NiMnZn (P4mm) | ML-r2SCAN | reflectance (λ = 650 nm): 50.6 %
Ga$_{4}$Zn$_{2}$BaSiTe$_{2}$Se$_{9}$ (P2$_{1}$/m) | ML-r2SCAN+rVV10 | vibrational free energy at 200 K: -2.2 meV per atom
B$_{12}$IrC$_{5}$ (I4/m) | ML-r2SCAN | largest phonon band gap: 91 cm^-1
Sr5Mn3O12F (P63/m) | ML-r2SCAN+U and HSE06 | frequency ω of the strongest infrared-active mode: 793 cm^-1